Estimated by a model fitted to DFT

- TiSi₂(001) (Fddd)/trigonal CaZn₂P₂(0001): ML-estimated r²SCAN+rVV10 (remark: this method failed a lab check: work of separation) ideal work of separation (W_sep) 1.4 J m⁻²